Output of a DFT surrogate for possibly hypothetical materials.

| Compound | Space group | System | Functional | Remark | Result |
|---|---|---|---|---|---|
| Br3 I8 Li1 Rb9 Tl1 | P2/m, monoclinic | (101) facet, from the bulk band edges | ML-HSE06 hybrid DFT | - | VBM depth below vacuum 5.72 eV |
| magnesium gallate (MgGa2O4) | I-42m, tetragonal | - | ML-DFT (PBEsol) | - | predicted band gap Eg 2.49 eV |
| tetragonal BaCu2O2(001) grown on orthorhombic Ta3N5(001), fit 3 | - | - | ML-r²SCAN+rVV10 with HSE06 band edges | - | valence band discontinuity ΔEv (positive if higher in BaCu2O2) -0.23 eV |
| Ca3 Hf1 N6 Zr2 | C2/m, monoclinic | Ca-site Li (Li_Ca) | ML-HSE06 hybrid DFT | further charges may be stable | E(-/0) - E_VBM 0.00 eV |
| β-Ga1.75In0.25O3/β-In0.5Al1.5O3 heterojunction on β-Al0.25Ga1.75O3(010) | - | - | an ML model of a dielectric-dependent hybrid with spin–orbit coupling | this method failed a lab check | conduction band discontinuity ΔEc (positive if higher in β-Al1.5In0.5O3) 1.05 eV |
| PbZrO3/KNbO3 heterojunction on BaHf0.75Ge0.25O3(001) | - | - | an ML model of a dielectric-dependent hybrid with spin–orbit coupling | this method failed a lab check | conduction band discontinuity ΔEc (positive if higher in KNbO3) -1.23 eV |
| Cr2 Ga1 O8 Rb1 | C2/m, monoclinic | Cr-site P (P_Cr) | ML-r²SCAN with HSE06 band edges | further charges may be stable | E(-/0) - E_VBM 1.64 eV |
| Cu8 Hf15 Hg4 Nb3 | R3m, rhombohedral | - | ML-r2SCAN meta-GGA | - | formation enthalpy -0.09 eV/atom |